Estimates, from a fitted model

# ML-estimated band gap [electronvolts]; ML-estimated highest zone-center phonon frequency [cm⁻¹]; ML-estimated static dielectric constant; ML-estimated melting point [K]; ML-estimated heat of formation [eV/atom]
Ba3GeSb2Se8: 1.11 276 23.4 1200 -1.17
PbSb₂O₁.₂S₂.₈ [P4₂/mbc, #135]: 1.75 562 66 920 -0.67
Bi₉Cu₃K₄S₁₇: 0.73 294 43.6 1000 -0.57
BaCd₂O₃: 2.79 470 22.9 1700 -1.89
NaTiCo3S4 [P-43m]: 0.61 427 12.9 1200 -0.88
As₂GeRb₂S₆: 2.19 430 11.5 760 -0.69
CFHgO₃Rb: 3.98 1467 11.7 880 -1.64
Sr₀.₁₂Cd₀.₈₈GeN₂: 2.31 824 11.7 1600 -0.19
CoMnO₈S₃: 3.78 1100 7.4 840 -1.48
La3Ag0.7695K0.0405SnS7: 2.41 389 15.8 1600 -1.77
CdSe₀.₁₂S₀.₈₈ [F4̄3m, #216]: 2.24 291 9.0 1600 -0.77
Br₈Co₇Ir₁₀O₁₈: 2.04 669 7.9 1300 -0.85
In₅.₄Al₀.₆S₇: 1.55 398 17.1 1100 -0.74
Cd3FeAs3: 0.45 257 22.6 990 -0.15
GaSb₀.₀₅P₀.₉₅: 2.10 376 11.5 1500 -0.49
Mn0.05Hg4.95In2Se8: 0.86 212 17.9 1000 -0.36